{"compound": "SAg3Zn", "space_group": "Cmcm", "system": "(010) surface", "method": "ML-RPBE", "adsorption energy of Cl by RPBE [eV]": -0.31}
{"compound": "AlSc5Mn2 (100)", "space_group": "P4/mmm", "method": "ML-r2SCAN", "work function [eV]": 3.23}
{"compound": "a-Si-Zr-Y-O (cation ratio Si:Zr:Y = 49:26:25)", "method": "ML-r2SCAN", "remark": "a learned potential made the glass", "formation energy [eV/atom]": -3.28}
{"compound": "KF(100) [Fm-3m] grown on InPS4(100) [I-4]", "method": "ML-r2SCAN+rVV10 with HSE06 band edges", "valence offset (film less substrate) [eV]": -0.42}
{"compound": "Au4Mg4Y3 (100)", "space_group": "Immm", "method": "ML-r2SCAN", "surface energy [J/m²]": 1.09}
{"compound": "Ti3Er2Si4", "space_group": "P21/c", "method": "ML-r2SCAN", "shear modulus [GPa]": 86}
{"compound": "BaHg2P2", "space_group": "P-3m1", "method": "ML-r2SCAN+rVV10", "estimated band gap [eV]": 0.04}
{"compound": "SnBi4Se7 (0001)", "space_group": "P-3m1", "method": "ML-r2SCAN+rVV10", "ionization potential [eV]": 5.89}